Calculated results with some random noise added

α-Al2O3, nearest-neighbor pair of Zr in place of one Al atom and C in place of one O atom | approximate HSE06 | position of the +3/+2 level above the VBM: 2.79 eV
HfSiO4 (space group I41/amd), single H interstitial next to La substituting for Hf | approximate HSE06 | thermodynamic +1/0 level above the valence band: 0.13 eV
monoclinic HfO2, Lu on the Hf sublattice in the first coordination shell of one Lu atom in place of a host Hf atom | approximate HSE06 (remark: the host may rearrange around Lu_Hf–Lu_Hf(0)) | transition level above valence band (0/-2): 0.68 eV
monoclinic ZrO2, first-neighbour pair formed by a single Sc atom replacing Zr and substitutional La on the Zr site | approximate HSE06 (remark: the host may rearrange around La_Zr–Sc_Zr(0)) | ε(0/-2) − E_V: 0.95 eV
3C-SiC, nearest-neighbor pair of a vacancy on the carbon site and a missing carbon atom | approximate HSE06 | transition level above valence band (+3/+2): 0.18 eV
wurtzite GaN (space group P63mc), Be on Ga's site next to Mg on Ga's site | approximate HSE06 | transition level for -1/-2 relative to the VBM: 0.95 eV
2H-AlN, Be on Al's site next to Si on Al's site | approximate HSE06 | +1/0 charge-state transition energy above the VBM: 0.82 eV
diamond, complex of Ge substituting for C and S on the C site | approximate HSE06 | 0/-1 thermodynamic level (from VBM): 4.99 eV